Estimates, from a fitted model

Columns: ML-estimated melting point [K]; ML-estimated coefficient of thermal conductivity [W/(cm K)]; ML-estimated mean atomic volume [Å³]; ML-estimated Debye temperature [kelvins]
RbHgI3 is 571, 0.0031, 43, 100
Nb5Au2 is 1811, 0.13, 17.6, 250
SrGa2GeS6 is 1221, 0.010, 22, 285
Rb2ReBr6 is 874, 0.0065, 32, 124
H7AsC4N2O2 (Fdd2) is 413, 0.019, 10.0, 283
NbIn2 is 1428, 0.14, 21, 269
Si5Sn3 is 1049, 0.33, 25, 370
scandium dioxide is 2196, 0.11, 10.7, 685
K3NdSi3Cl18 is 542, 0.0062, 29, 184
Er6VS2 is 1728, 0.017, 24, 226
H6OBr4 is 294, 0.010, 17.3, 161
HoCrI6 is 897, 0.0067, 38, 126
Gd6GeRu2 is 1315, 0.025, 25, 190
Cs3CrI6 (Fm-3m) is 795, 0.0046, 47, 95.9
LuErO3 is 2560, 0.035, 13.7, 393
Ta2Ga3Fe7 is 1617, 0.09, 12.9, 393